Machine-learning estimates, not calculations

Compound & Functional & Work of separation [J/m^2] \\
\hline
P$\bar{4}$3m Cu$_3$NbS$_4$(110) deposited on Pcca BiGaO$_3$(001) & ML-predicted r2SCAN+rVV10 & 0.7 \\
Pn-3m Cu2O(110) on Fm-3m Rb2PbCl6(110) & ML-predicted r2SCAN+rVV10 & 1.1 \\
P6$_3$/mmc Na$_3$P(10$\bar{1}$0) deposited on P$\bar{3}$m1 ZrSe$_2$(0001) & ML-predicted r2SCAN+rVV10 & 0.5 \\
Fd$\bar{3}$m ZrW$_2$(110) deposited on Pm$\bar{3}$m Po(100) & ML-predicted r2SCAN+rVV10 & 2.8 \\
Fm-3m Th(111) on P4/mmm TiAl(110) & ML-predicted r2SCAN+rVV10 & 2.5 \\
P6$_3$/mmc PtSn(10$\bar{1}$1) deposited on P4/mmm FePd(101) & ML-predicted r2SCAN+rVV10 & 2.7 \\
P$\bar{6}$m2 WN(10$\bar{1}$0) deposited on I4/m Ti$_4$O$_5$(001) & ML-predicted r2SCAN+rVV10 & 2.9 \\
Pm$\bar{3}$m ThTe(111) deposited on P4/mmm MnAl(001) & ML-predicted r2SCAN+rVV10 & 2.6 \\